Estimated by a model fitted to DFT

According to ML-estimated HSE, the In–Li complex (Inᵢ–Liᵢ) in bixbyite diindium trioxide (remark: shallow levels aren't counted) has a transition level above valence band (+2/0) of 2.59 eV. At the estimated HSE level, the B–Ru complex (B_C–Ru_C) in cubic diamond (carbon) shows a binding energy (positive if they attract) (B_C(-1) + Ru_C(0) → B_C–Ru_C(-1)) of 0.32 eV. According to surrogate r²SCAN, diffusion of interstitial vanadium in 4H-carborundum (q = +3) has a migration barrier of 2.86 eV. At the ML-estimated HSE level, the F–Ge complex (F_O–Ge_Hf) in ordered Hf₀.₅Zr₀.₅O₂ in Pc, No. 7 (an ordered alloy) shows a binding energy (positive if they attract) (between neutral defects) of 1.23 eV. According to estimated r²SCAN, diffusion of interstitial vanadium in bulk 2H-moly disulfide (q = +1) has a migration barrier of 1.1 eV. At the estimated HSE level, the O–H complex (O_Al–Hᵢ) in alpha-aluminum(III) oxide in R3̄c, No. 167 shows a binding energy (positive if they attract) (between neutral defects) of 4.42 eV. At the ML-estimated r²SCAN level, P migration by the interstitial mechanism in GeO2 in P3121 (α-quartz, charge +1) shows a migration barrier of 1.37 eV. According to surrogate r²SCAN, C migration by the interstitial mechanism in ZrO2 in P21/c (monoclinic, charge +2) has a migration barrier of 1.55 eV. At the surrogate HSE level, the Nb–Y complex (Nb_Hf–Y_Hf) in o-hafnium(IV) oxide in Pca2₁, No. 29 (remark: shallow levels aren't counted) shows a transition level above valence band (+1/0) of 0.45 eV. According to estimated HSE, the F–Sc complex (F_Te–Sc_Cd) in cadmium(II) telluride (remark: shallow levels aren't counted) has a transition level above valence band (+2/0) of 1.08 eV. At the estimated HSE level, Sc on Al's site next to interstitial C in wurtzite AlN in P63mc shows a binding energy (positive if they attract) (Sc_Al(0) + C_i(+2) → Sc_Al–C_i(+2)) of 0.38 eV. According to ML-HSE, Au on Si's site next to interstitial K in diamond cubic Si in Fd-3m (remark: shallow levels aren't counted) has a transition level above valence band (0/-1) of 0.84 eV. At the ML-predicted HSE level, F on N's site next to Zn on B's site in h-BN in P63/mmc shows a binding energy (positive if they attract) (F_N(+1) + Zn_B(-1) → F_N–Zn_B(0)) of 3.06 eV. According to estimated HSE, the Ge–La complex (Ge_Ca–La_Ca) in calcium difluoride in Fm3̄m, No. 225 (remark: shallow levels aren't counted) has a transition level above valence band (+1/-1) of 7.25 eV. At the estimated HSE level, the P–Re complex (P_O–Re_Ti) in anatase titanium(IV) oxide shows a binding energy (positive if they attract) (P_O(-1) + Re_Ti(+2) → P_O–Re_Ti(+1)) of 0.61 eV. At the surrogate HSE level, vanadium migration by the interstitial mechanism in GaP in F-43m (zinc-blende, charge +3) shows a migration barrier of 1.53 eV. According to surrogate HSE, the Mg–Cl complex (Mg_Ga–Clᵢ) in gallium monoarsenide has a binding energy (positive if they attract) (Mg_Ga(-1) + Cl_i(-1) → Mg_Ga–Cl_i(-2)) of 0.11 eV. According to surrogate r²SCAN, vacancy-assisted diffusion of substitutional Sr on Ti sites in rock-salt titanium(IV) carbide has a migration barrier of 4.63 eV. At the ML-estimated HSE level, the C–Li complex (Cᵢ–Liᵢ) in zinc monoxide (remark: shallow levels aren't counted) shows a transition level above valence band (+2/+1) of 1.14 eV. At the ML-estimated HSE level, the Ba–Ti complex (Ba_Ga–Ti_Ga) in CuAu-I ordered In₀.₅Ga₀.₅As in P4̄m2, No. 115 (an ordered alloy) shows a binding energy (positive if they attract) (between neutral defects) of 0.79 eV. According to ML-predicted HSE, the Se–H complex (Se_N–Hᵢ) in gallium mononitride has a binding energy (positive if they attract) (between neutral defects) of 1.58 eV. At the ML-predicted HSE level, the Ge–Ta complex (Ge_Si–Ta_Si) in beta-trisilicon tetranitride (remark: shallow levels aren't counted) shows a transition level above valence band (+1/0) of 3.75 eV. At the surrogate HSE level, diffusion of interstitial Pd in ordered zinc-blende Si₀.₅Ge₀.₅ (q = +1) shows a migration barrier of 0.3 eV. According to estimated HSE, Br on As's site next to Zn on Al's site in zinc-blende AlAs in F-43m has a binding energy (positive if they attract) (Br_As(+1) + Zn_Al(-1) → Br_As–Zn_Al(0)) of 0.72 eV. At the ML-estimated HSE level, the Te–O complex (Te_Ge–Oᵢ) in germanium shows a binding energy (positive if they attract) (between neutral defects) of 0.11 eV. At the ML-r²SCAN level, vacancy-assisted diffusion of substitutional Br on Te sites in zinc telluride (q = -1) shows a migration barrier of 2.07 eV. At the surrogate r²SCAN level, vacancy-assisted diffusion of substitutional Ba on Zr sites in rock-salt zirconium(III) nitride shows a migration barrier of 4.15 eV. At the estimated HSE level, the Ag–P complex (Ag_Zr–P_Si) in zircon (ZrSiO₄) shows a binding energy (positive if they attract) (Ag_Zr(-2) + P_Si(+1) → Ag_Zr–P_Si(-1)) of 0.93 eV. According to ML-predicted HSE, diffusion of interstitial Cl in bulk 2H-tungsten(IV) sulfide (q = +1) has a migration barrier of 0.9 eV. According to surrogate HSE, the Mo–Si complex (Mo_Ga–Si_Sb) in gallium(III) antimonide (remark: shallow levels aren't counted) has a transition level above valence band (0/-1) of 0.6 eV. At the surrogate HSE level, diffusion of interstitial Ge in cuprite red copper oxide (q = 0) shows a migration barrier of 0.54 eV.